La3Co4 (Immm)
functional: ML-r²SCAN
imaginary part of the dielectric constant due to interband transitions at 0.75 eV: 33

Ba2CuAs3 (Fmmm)
functional: ML-r2SCAN+rVV10
imaginary part of the dielectric constant due to interband transitions at 0.75 eV: 12

Sr2Rh4Ag3Zn (P-4m2)
functional: ML-r²SCAN
imaginary part of the dielectric constant due to interband transitions at 0.75 eV: 45

Ag2Au2In3Ga (Cm)
functional: ML-r²SCAN
imaginary part of the dielectric constant due to interband transitions at 0.75 eV: 67

V4Mo2Al3 (C2/m)
functional: ML-r²SCAN
imaginary part of the dielectric constant due to interband transitions at 0.75 eV: 54

Sr3Ca7ZnIn2Co3 (I4mm)
functional: ML-r²SCAN
imaginary part of the dielectric constant due to interband transitions at 0.75 eV: 39

SrIr4As2 (P4_2/mnm)
functional: ML-r²SCAN
imaginary part of the dielectric constant due to interband transitions at 0.75 eV: 24

YSc2Cu (Cmcm)
functional: ML-r²SCAN
imaginary part of the dielectric constant due to interband transitions at 0.75 eV: 42

Pd2Ru7 (P-31m)
functional: ML-r²SCAN
imaginary part of the dielectric constant due to interband transitions at 0.75 eV: 138

Sr4N2F (R-3m)
functional: ML-r2SCAN+rVV10
imaginary part of the dielectric constant due to interband transitions at 0.75 eV: 1.4

Ga3FeC7 (Cmcm)
functional: ML-r²SCAN
imaginary part of the dielectric constant due to interband transitions at 0.75 eV: 8

Nb6SnGa2 (P-62m)
functional: ML-r²SCAN
imaginary part of the dielectric constant due to interband transitions at 0.75 eV: 48

HfCrAs2 (P-3m1)
functional: ML-r²SCAN
imaginary part of the dielectric constant due to interband transitions at 0.75 eV: 32

BaIr2 (P6/mmm)
functional: ML-r²SCAN
imaginary part of the dielectric constant due to interband transitions at 0.75 eV: 11

Zr3Rh3Ga (Cmcm)
functional: ML-r²SCAN
imaginary part of the dielectric constant due to interband transitions at 0.75 eV: 55

AlHfCr2 (P4/mmm)
functional: ML-r²SCAN
imaginary part of the dielectric constant due to interband transitions at 0.75 eV: 19